Learned estimates of DFT results for known or invented materials (not calculations).

Mn2CuAc3O9 [P-3m1, #164] by ML-r2SCAN+U -> electronic DOS at the Fermi energy 0.0640 per eV per atom